Machine-learning estimates for known or invented materials:

When Sr3FeCrO7 (space group P1) is calculated with ML-r²SCAN+U, the elastic constant (C12) is 77 GPa.
When HfSb2Te5Rh6W (space group I4/mmm) is calculated with ML-r2SCAN meta-GGA, the mean interband ε2 from 800 to 2500 nm is 22.8.